Machine-learning estimates, not calculations

{"formula": "P-3m1 PtS2(0001) on I4/mmm Cs2HgO2(001)", "xc": "ML-predicted r²SCAN+rVV10", "ideal work of separation (W_sep) [J/m²]": 0.27}
{"formula": "hexagonal LiPd(0001) deposited on hexagonal NbSi₂(0001)", "xc": "ML-predicted r²SCAN+rVV10", "ideal work of separation (W_sep) [J/m²]": 3.67}
{"formula": "tetragonal MgF₂(110) deposited on tetragonal AgAlSe₂(110)", "xc": "ML-predicted r²SCAN+rVV10", "ideal work of separation (W_sep) [J/m²]": 0.37}
{"formula": "Au(001) on top of Sn-terminated 211 MAX-structured Ti₂SnC(0001)", "xc": "ML-predicted r²SCAN+rVV10", "remark": "this method has passed no lab check, and failed one on pairs that react", "separation work [J/m²]": 2.13}
{"formula": "hexagonal Ru₂B₃(101̄1) deposited on α-Ta(110)", "xc": "ML-predicted r²SCAN+rVV10", "ideal work of separation (W_sep) [J/m²]": 5.9}
{"formula": "trigonal Ta₂C(0001) deposited on orthorhombic Si₂N₂O(110)", "xc": "ML-predicted r²SCAN+rVV10", "remark": "this method failed a lab check: work of separation", "ideal work of separation (W_sep) [J/m²]": 2.81}
{"formula": "Sr(111) on top of Al-terminated γ-LiAlO2-structured LiAlO₂(101)", "xc": "ML-predicted r²SCAN+rVV10", "remark": "this method failed a lab check: a work of adhesion's change between two substrates", "separation work [J/m²]": 1.65}
{"formula": "orthorhombic Zr₃AlN(001) deposited on orthorhombic BiInO₃(010)", "xc": "ML-predicted r²SCAN+rVV10", "remark": "this method failed a lab check: work of separation", "ideal work of separation (W_sep) [J/m²]": 3.99}
{"formula": "hexagonal Cd(101̄1) deposited on NaCl-type ThGe(100)", "xc": "ML-predicted r²SCAN+rVV10", "ideal work of separation (W_sep) [J/m²]": 1.58}
{"formula": "orthorhombic BaAg₂(011) deposited on tetragonal LaCuOSe(101)", "xc": "ML-predicted r²SCAN+rVV10", "remark": "this method failed a lab check: work of separation", "ideal work of separation (W_sep) [J/m²]": 0.84}
{"formula": "cubic CoAl(100) deposited on tetragonal Pb₂ZrTiO₆(110) [perovskite (100)]", "xc": "ML-predicted r²SCAN+rVV10", "remark": "this method failed a lab check: work of separation", "ideal work of separation (W_sep) [J/m²]": 3.81}
{"formula": "cubic GaSb(100) deposited on orthorhombic PtO₂(110)", "xc": "ML-predicted r²SCAN+rVV10", "ideal work of separation (W_sep) [J/m²]": 2.08}
{"formula": "P63/mmc GaS(0001) on Fm-3m K2PdCl6(111)", "xc": "ML-predicted r²SCAN+rVV10", "ideal work of separation (W_sep) [J/m²]": 0.24}
{"formula": "orthorhombic Ir₂Si(001) deposited on fcc Pd(100)", "xc": "ML-predicted r²SCAN+rVV10", "ideal work of separation (W_sep) [J/m²]": 3.73}
{"formula": "monoclinic Ni₃Sn₄(001) deposited on cubic TmMg(100)", "xc": "ML-predicted r²SCAN+rVV10", "ideal work of separation (W_sep) [J/m²]": 2.85}
{"formula": "rhombohedral NaNO₃(101̄1) deposited on cubic ZrO₂(110)", "xc": "ML-predicted r²SCAN+rVV10", "ideal work of separation (W_sep) [J/m²]": 0.74}